Estimated by a model fitted to DFT

gallium(III) phosphide (F-43m, cubic), interstitial Mn diffusion, zinc-blende, q = +2 | ML-estimated HSE06 | migration barrier: 0.95 eV
yttrium aluminum garnet (Ia-3d, cubic), interstitial Ta diffusion, garnet, q = +2 | ML-r²SCAN | migration barrier: 1.36 eV
ZrO2 (P42/nmc), Nb migration by the interstitial mechanism, tetragonal, charge +5 | surrogate HSE06 | migration barrier: 2.99 eV
HZO (Pc, monoclinic), Cu–O complex (Cu_Zr–O_i), an ordered alloy | ML-estimated HSE06 (remark: shallow levels aren't counted) | acceptor ionization energy (-/0): 1.33 eV